According to ML-r2SCAN, P1 Ru1 Y1 (No. 187) has a vibrational free energy F_vib at T = 50 K of 35.7 meV/atom.

According to ML-r²SCAN+rVV10, Sc1 Se2 Tl1 (No. 166) has a vibrational free energy F_vib at T = 50 K of 21.5 meV/atom.

At the ML-r²SCAN+rVV10 level, GaAlS3 (Cc) shows a vibrational free energy F_vib at T = 50 K of 48.0 meV/atom.

According to ML-r²SCAN+rVV10, S1 Sc1 Se1 (No. 43) has a vibrational free energy F_vib at T = 50 K of 35.2 meV/atom.

According to ML-r2SCAN, Bi2 Ti8 V1 (No. 71) has a vibrational free energy F_vib at T = 50 K of 32.3 meV/atom.

At the ML-r2SCAN level, BaSiS3 (Cmcm) shows a vibrational free energy F_vib at T = 50 K of 42.1 meV/atom.

At the ML-r2SCAN level, Sr3Mg4SiP6 (P21) shows a vibrational free energy F_vib at T = 50 K of 40.9 meV/atom.

According to ML-r2SCAN, Al2 Mg3 Na2 S2 Te8 Zn3 (No. 7) has a vibrational free energy F_vib at T = 50 K of 28.6 meV/atom.

At the ML-r2SCAN level, Sr8V3Ir3O19 (C2/m) shows a vibrational free energy F_vib at T = 50 K of 57.9 meV/atom.

According to ML-r²SCAN+rVV10, Br1 Ga1 Se1 (No. 59) has a vibrational free energy F_vib at T = 50 K of 25.6 meV/atom.

According to ML-r2SCAN, Ca4 N4 Zr1 (No. 2) has a vibrational free energy F_vib at T = 50 K of 56.4 meV/atom.

At the ML-r2SCAN level, Pd1 Pt1 S4 (No. 21) shows a vibrational free energy F_vib at T = 50 K of 45.1 meV/atom.

According to ML-r²SCAN+rVV10, As5 Cl6 Fr2 I1 Te8 (No. 48) has a vibrational free energy F_vib at T = 50 K of 20.4 meV/atom.

At the ML-r2SCAN level, Ba2 Ca3 Er4 Lu2 Mg2 O16 (No. 4) shows a vibrational free energy F_vib at T = 50 K of 54.5 meV/atom.

According to ML-r²SCAN+rVV10, Sr3MgP5 (P63/mcm) has a vibrational free energy F_vib at T = 50 K of 35.5 meV/atom.

At the ML-r²SCAN+U level, Ce3 Mn4 O42 P6 Ta3 W3 (No. 15) shows a vibrational free energy F_vib at T = 50 K of 80.4 meV/atom.

According to ML-r2SCAN, I1 In1 O6 Ra1 (No. 149) has a vibrational free energy F_vib at T = 50 K of 64.7 meV/atom.

According to ML-r2SCAN, Cr1 Ir1 Rh4 Zn5 (No. 164) has a vibrational free energy F_vib at T = 50 K of 30.3 meV/atom.

At the ML-r²SCAN+rVV10 level, As1 S2 (No. 5) shows a vibrational free energy F_vib at T = 50 K of 39.1 meV/atom.

According to ML-r2SCAN, La3CuSiS7 (P63) has a vibrational free energy F_vib at T = 50 K of 38.7 meV/atom.

At the ML-r2SCAN level, Hf2 Mg1 O5 (No. 63) shows a vibrational free energy F_vib at T = 50 K of 67.3 meV/atom.

According to ML-r2SCAN, Na4Co3Si4Ge2O18 (P-1) has a vibrational free energy F_vib at T = 50 K of 79.7 meV/atom.

According to ML-r2SCAN, La1 O1 Se1 (No. 62) has a vibrational free energy F_vib at T = 50 K of 36.4 meV/atom.

At the ML-r2SCAN level, Y5C (R-3m) shows a vibrational free energy F_vib at T = 50 K of 28.8 meV/atom.